Machine-learning estimates, not calculations

{"compound": "I4/m Nb5Te4(110) on Pm-3m PrHg(110)", "method": "ML-r2SCAN+rVV10", "ideal work of separation [J/m²]": 1.14}
{"compound": "Pnma IrSi(101) on Fm-3m CoSi2(111)", "method": "ML-r2SCAN+rVV10", "ideal work of separation [J/m²]": 3.23}
{"compound": "Co(0001)/rock salt-structured HfC(001)", "method": "ML-r2SCAN+rVV10", "remark": "this method has passed no lab check, and failed one on pairs that react", "ideal work of separation [J/m²]": 3.06}
{"compound": "Ta₂B(211) [I4/mcm] deposited on As₂SO₆(001) [P2₁2₁2]", "method": "ML-r2SCAN+rVV10", "remark": "this method failed a lab check: work of separation", "ideal work of separation [J/m²]": 1.79}